| Formula | Space group | Case | Functional | Remark | Result |
|---|---|---|---|---|---|
| Mg3WN4 | I-43m | - | ML-r²SCAN | - | average linear thermal expansivity at T = 300 K 9 ppm/K |
| CuMnO3(01-12) surface | R-3 | from the bulk band edges | ML-HSE06 | - | ionisation energy 7.1 eV |
| monolayer hafnium diselenide supported on niobium diselenide | - | - | ML-r²SCAN+rVV10 | - | unrelaxed separation energy per unit area 0.3 J m-2 |
| HgCdTe2 | P-4m2 | lanthanum at the mercury position | ML-r²SCAN+rVV10 with HSE06 band edges | further charges may be stable | charge-state transition level (0/−1) referenced to the VBM 1.0 eV |